Surrogate-model predictions

At the ML-estimated r2SCAN+rVV10 level, Cu3Sn(100)/LaRh2(110) shows a work of separation W_sep of 2.59 J m-2. According to ML-estimated r2SCAN+rVV10, Ti5Si4(101)/HgCdTe2(100) [zincblende (110)] (remark: this method failed a lab check: work of separation) has a work of separation W_sep of 1.85 J m-2.